Machine-learning estimates, not calculations

Formula  Method  Interface separation energy [J m⁻²]
Bi2O2Te(101) deposited on BiS2(10-1)  ML-r²SCAN+rVV10  0.73
Cr3C(010) deposited on TaB2(0001)  ML-r²SCAN+rVV10  6.13